Neural-network predictions for possibly hypothetical materials

When a crystalline AlV electrode on a-HfSiO4 is calculated with ML-r²SCAN (remark: a learned potential made the glass; this method failed a lab check), the effective work function is 4.05 eV.
When cubic AlAs(100) deposited on rhombohedral B(11-20) is calculated with ML-r²SCAN+rVV10 with HSE06 band edges, the E_v(film) - E_v(substrate) is -1.06 eV.
We ran ML-r²SCAN with HSE06 band edges on F on O's site in Ba2BiO4 (P1) (in the growth that favours it most) (remark: further charges may be stable) and found that its defect formation energy E^f for a mid-gap Fermi level is 0.64 eV.
We ran ML-r²SCAN and HSE06 on AgAuSc2O4 (P21/c) and found that its low-frequency dielectric constant is 13.1.